- Rb2LiCeF6 (space group P-1): ML-hybrid DFT (HSE06) electronic permittivity 2.11
- orthorhombic Li2Mg2(SO4)3 (space group Pbcn, #60), chlorine-on-oxygen substitution (Cl_O): ML-hybrid DFT (HSE06) (remark: further charges may be stable) transition level above valence band (+1/0) 3.64 eV
- trigonal Ti2NbN4(01-11) slab (space group P-3m1, #164): ML-DFT (PBEsol) work function 4.25 eV
- single-layer MoSSe (Se side down)/Zr(10-10): ML-r2SCAN+rVV10 with HSE06 band edges (remark: this method failed a lab check) electron barrier 0.82 eV
- TaAl3/InAs(100): ML-DFT (r2SCAN) interface energy 1.12 J/m²
- hexagonal LaZr2Cu6 (space group P6/mmm, #191): ML-DFT (r2SCAN) plasma frequency 4.17 eV
- tetragonal Ti2CuIn (space group P4/mmm, #123): ML-r2SCAN+rVV10 bulk modulus 120 GPa
- amorphous SiO2/HfO2 stack with an oxide layer whose cations are 75% aluminum and 25% scandium: ML-DFT (r2SCAN) (remark: a learned potential made the glass; this method failed a lab check; the HfO2 is largely crystalline) threshold shift 0.070 V
- monoclinic Y4Pd3Pt (space group Pm, #6): ML-DFT (r2SCAN) shear modulus 29.0 GPa
- P-6m2 WN(0001) on I-43d Bi4Ge3O12(110): ML-r2SCAN+rVV10 with HSE06 band edges (remark: this method failed a lab check) electron barrier 1.86 eV
- crystalline TaW/amorphous ZrO2: ML-DFT (r2SCAN) (remark: a learned potential made the glass; this method failed a lab check) effective work function 3.79 eV
- AlPPd5Ru3W3 (space group P4/mmm): ML-DFT (r2SCAN) resistivity at 300 K 21.4 μΩ cm
- rhombohedral Ba8Zr6Ga3Pd2(10-11) slab (space group R32, #155): an ML model of the study of adsorption in HSE06 (starting from r2SCAN+rVV10's structures) adsorption energy of O by HSE06 -2.75 eV
- glassy As27S73: an ML model of a learned potential density 2.63 g/cm³
- monoclinic Sr2Ru3O10(110) on a bcc W(110) substrate: ML-r2SCAN+rVV10 (remark: this method failed a lab check) work of separation 5.00 J/m²
- cuprite Cu2O(111) on an orthorhombic Nb2B3(010) substrate: ML-r2SCAN+rVV10 (remark: this method failed a lab check) work of separation 3.75 J/m²